Read every value below as a machine-learned estimate of what the stated method would give, not as a calculation or measurement. Some random noise has been added.

In the case of a single Ni interstitial at the interface of Ti on SiGe(001) (remark: an idealized interface), the bulk-to-interface transfer energy (dopant energy at the best interface site minus that in the semiconductor) from ML-estimated r2SCAN is -1.7 eV.
Turning to a single vanadium interstitial at an interface site in the Ti5Ge3/SiGe(110) stack (remark: an idealized interface), the ML-estimated r2SCAN segregation energy per atom (most stable interface position minus a position inside the semiconductor) amounts to -2.0 eV.
Based on ML-estimated r2SCAN, the interfacial dopant segregation energy for the Te-on-Si substitution placed at the Al-on-SiGe(001) interface (remark: an idealized interface) is estimated at -1.3 eV.
Next is a single Ti interstitial at the interface between Mo and SiGe(001) (remark: an idealized interface), where ML-estimated r2SCAN puts the segregation energy (best interface site versus semiconductor bulk, negative values favour pile-up) at about -2.1 eV.
The ML-estimated r2SCAN functional places the best-site segregation energy for substitutional C on the Si site at the interface between PdGe and Si(001) (remark: an idealized interface) at about -0.7 eV.
ML-estimated r2SCAN interface segregation energy (referenced to the dopant inside the semiconductor, negative if the best interface site attracts it) for the Os (hcp)/Ge(001) heterointerface hosting a single Zr interstitial (remark: an idealized interface): -3.02 eV.
